Estimates, from a fitted model

Columns: ML-estimated relative permittivity; ML-estimated volume per atom [Å³]
Ba₃YTa₃O₁₂: 30.4 14.4
Ba2DyNbSe6: 29.3 28
LuNbS₄: 17.1 22
K₃CuBi₃Te₁₉Si₆: 21.1 33
P21/c MgP2PbO7: 12.9 12.5
Ba₂Y₂Zr₂Ge₆O₂₁: 10.6 15.1
Sr5Nb2V2H4O17: 11.3 13.3
K0.4Li0.6F: 6.7 12.6
SrIBr: 8.9 35
Ge(SO₃)₂: 6.2 14.2
cubic SiCd₁.₄O₀.₆ (Fm-3m, no. 225): 22.5 18.3
Fe2.84Sn0.16O4: 22.2 10.4
TiTeO₄: 45.7 13.0
RbAlSe₂: 7.4 31
CaLa₂IrO₆: 19.6 13.5
Li4Cu0.49Ni0.51TeO6: 10.3 9.3
Se₈SiV₄: 13.4 20
SiPbGeO6: 12.5 11.6
Y₄W₂O₅F₁₀: 10.3 13.3
Ca₂BaSi₂O₇: 10.9 13.9
CsZnF₃: 8.3 17.1
TbTeI: 10.9 38
Ba₀.₀₀₁₈NbV₀.₀₀₆Cu₀.₀₀₅₃RuO₄.₀₂₂: 31.2 11.0
KNbO₂.₅₅Se₀.₄₅: 37.8 16.2